Rough figures, taken from calculations and perturbed at random

compound & space group & case & functional & remark & result \\
\hline
TiO2 & I41/amd & interstitial La carrying total charge +3, anatase & approximate r2SCAN & - & migration barrier (within the (0 0 1) plane) 1.39 eV \\
wurtzite GaN & - & In_Ga substitutional defect immediately neighbouring substitutional Cd on the Ga site & approximate HSE06 & - & +1/0 thermodynamic level (from VBM) -0.1 eV \\
β-Ga2O3 & - & single Cl atom replacing O in the first coordination shell of the Si-on-Ga substitution & approximate HSE06 & - & energy lowering upon pairing, Cl_O(+1) + Si_Ga(+1) → Cl_O–Si_Ga(+2) -1.33 eV \\
zinc-blende ZnSe & F-43m & empty Zn lattice site directly beside the Zn monovacancy & approximate HSE06 & v_Zn–v_Zn(0) can rearrange into a lower defect; the host may rearrange around v_Zn–v_Zn(0); v_Zn–v_Zn can rearrange into a lower defect & transition level above valence band (0/-2) 0.76 eV \\
monoclinic HfO2 & - & single S atom replacing O next to substitutional W on the Hf site & approximate HSE06 & a level of S_O–W_Hf may be missing & ε(+4/+2) referenced to the valence band edge 1.53 eV \\
Au & Fm-3m & F on interstitial sites, fcc & approximate r2SCAN & - & migration energy (in all three dimensions) 0.34 eV \\
HfZrO4 & Pc & oxygen vacancy beside substitutional nitrogen on the oxygen sublattice, an ordered alloy & approximate HSE06 & a level of N_O–v_O may be missing & transition level above valence band (+3/+1) 1.59 eV \\
wurtzite ZnO & - & lithium in place of one zinc atom paired with a vacancy on the zinc site & approximate HSE06 & Li_Zn–v_Zn(+1) can rearrange into a lower defect & ε(+1/0) referenced to the valence band edge -0.27 eV \\
bixbyite Y2O3 & - & Si occupying one Y site paired with substitutional Al on the Y site at nearest-neighbour distance & approximate HSE06 & the host may rearrange around Al_Y–Si_Y(+3) & transition level above valence band (+3/+2) 0.56 eV \\
ZB GaAs & - & Cu on Ga's site next to O on As's site & approximate HSE06 & - & ε(0/-1) above the valence band maximum 0.5 eV \\
diamond cubic Si & Fd-3m & P on Si's site next to interstitial O & approximate HSE06 & - & Fermi-level-dependent binding energy at the valence band's top -0.12 eV \\
α-Al2O3 & - & complex of Ca on the Al sublattice and a single N atom replacing O at nearest-neighbour separation & approximate HSE06 & - & reaction energy gain for Ca_Al(-1) + N_O(-1) → Ca_Al–N_O(-2) -0.76 eV \\
monoclinic ZrO2 & P21/c & nearest-neighbour configuration of an extra H atom between lattice sites and an empty O lattice site & approximate HSE06 & - & -1/-2 charge-state transition energy above the VBM 5.54 eV \\
YF3 & Pnma & +2 state of Cu atom at an interstitial site, orthorhombic, unpaired electrons: 1 & approximate HSE06 & - & migration barrier (along [0 1 0]) 1.52 eV \\
diamond & - & vacant C site paired with a vacancy on the C site & approximate HSE06 & - & binding energy in the neutral charge state 3.53 eV \\
4H-SiC & - & nearest-neighbour pair of one Ge atom in place of a host Si atom and S occupying one C site & approximate HSE06 & - & binding energy when E_F lies at the conduction band's bottom 0.08 eV \\
bulk 2H-MoS2 & - & N on S's site next to Ti on Mo's site & approximate HSE06 & - & neutral binding energy -0.19 eV \\
cuprite Cu2O & - & complex of Cl on the O site and a H atom at an interstitial site & approximate HSE06 & - & 0/-1 thermodynamic level (from VBM) 1.62 eV \\
crystalline InGaZnO4, with Ga and Zn ordered in rows & - & empty Zn lattice site and substitutional Mg on the Zn site on neighbouring sites & approximate HSE06 & the host may rearrange around Mg_Zn–v_Zn(+1); a lower state of Mg_Zn–v_Zn(+1) may be missing; the host may rearrange around v_Zn(+1); a lower state of v_Zn(+1) may be missing & binding energy with the Fermi level at the valence band's top 0.03 eV \\
BN & F-43m & S atom occupying a N site paired with the B vacancy & approximate HSE06 & S_N–v_B(0) has rearranged away from the named sites & binding energy, neutral complex from neutral partners 7.34 eV \\
tungstenite (WS2) & P63/mmc & nearest-neighbor pair of a vacant W site and substitutional C on the S sublattice & approximate HSE06 & - & fixed-charge binding energy (q = -1) 0.84 eV \\
zinc-blende InP & - & Be on In's site next to Sn on In's site & approximate HSE06 & - & charge-conserving binding energy for Be_In(-1) + Sn_In(+1) → Be_In–Sn_In(0) 0.12 eV \\
MgO & - & interstitial Au with charge -1, rock-salt & approximate r2SCAN & - & energy barrier for diffusion (excluding formation) (in all three dimensions) 1.04 eV \\
bixbyite In2O3 & Ia-3 & single F interstitial in the first coordination shell of Mg at a site normally held by In & approximate HSE06 & Mg_In–F_i can rearrange into a lower defect; F_i can rearrange into a lower defect & binding energy (positive if they attract) (Fermi level at the conduction band's bottom) -0.09 eV \\
α-Ge & - & Si on Ge's site next to interstitial H & approximate HSE06 & - & binding energy at E_F = mid-gap 0.04 eV \\
WSe2 & P63/mmc & interstitial Ti atom in the +2 charge state, bulk 2H, unpaired electrons: 2 & approximate r2SCAN & r2SCAN's barrier changed by -0.13 eV from the smaller supercell to the larger, so it may not be converged in the cell's size & migration energy (within the (0 0 1) plane) 0.71 eV \\
SiO2 & - & mobile interstitial Ga [+3], α-quartz & approximate HSE06 & - & activation energy for migration (along [0 0 1]) 0.22 eV \\
hexagonal La2O3 & P-3m1 & Si on the La site next to a vacancy on the La site & approximate HSE06 & the host may rearrange around Si_La–v_La(+1); Si_La–v_La can rearrange into a lower defect & ε(+1/-2) − E_V 1.48 eV \\
wurtzite AlN & - & complex of the Al vacancy and one Ca atom in place of a host Al atom at nearest-neighbour separation & approximate HSE06 & Ca_Al–v_Al(-4) may not be converged; Ca_Al–v_Al can rearrange into a lower defect & energy of the -3/-4 transition above the valence band top 3.34 eV \\
BAs & - & diffusing Mn interstitials in charge state 0, zinc-blende, unpaired electrons: 3 & approximate HSE06 & - & migration barrier (in all three dimensions) 2.02 eV \\